Estimates, from a fitted model

For each compound: ML-estimated thermal conductivity k [W/mK]; ML-estimated bulk modulus K [GPa]; ML-estimated Young's modulus [GPa]; ML-estimated formation enthalpy per atom [eV per atom]
Sr3Ag3SnPO5: 1.15 76 100 -1.9
Ge0.97Nb0.03O0.0021: 8.6 70 100 0.01
LiY0.95Lu0.05F4: 5.2 82 90 -4.1
Ti4Ta5Co3B3C6: 21.2 260 380 -0.74
CdGa4Se7: 1.55 42.5 56 -0.76
KLu(SO4)2: 2.36 44.2 57 -2.4
Ga2SnSe5: 1.76 31.7 47 -0.63
Ba0.52Sr0.48F2: 3.55 59 72 -4.2
Ga5O12Yb3: 5.9 179 220 -2.9
Sb5Sm3Zr: 8.7 73 100 -1.1
PtCoBi (F-43m): 7.7 135 100 -0.06
MnO15Pr3Sb3Si: 2.08 144 150 -2.7
KTe2Tm: 2.00 30.8 47 -1.6
Dy3LaSe6: 1.06 68 80 -2.1
KCl0.1Br0.9 (Fm-3m): 2.57 15.7 20 -2.1
MnNb4P (P4/mcc, #124): 9.5 205 260 -0.45
GaAgPt2: 71 191 180 -0.43
C2MgO6Sr (R-3, #148): 3.32 84 100 -2.4
As4In2MgSi: 4.49 65 74 -0.34
Li2O6SeZr: 3.56 119 190 -2.2
GePSm: 9.9 92 130 -1.1
Cs14Ga4Se13: 0.55 15.1 18 -1.3
Eu9Mn4Bi9: 1.27 33.4 49 -0.8
Hf0.69Y0.31O1.926: 3.10 174 240 -3.9